A fitted model's guesses for possibly hypothetical materials (not first-principles results).

Formula	Functional	Remark	Hole barrier from the first layer into the second [eV]
InSb/In0.0625Ga0.9375Sb on Zn0.0625Mg0.9375Te(001)	ML-HSE06 + SOC	this method failed a lab check	-0.01